Datasheet — RbSiPS5
ML-estimated band gap ........ 3.59 eV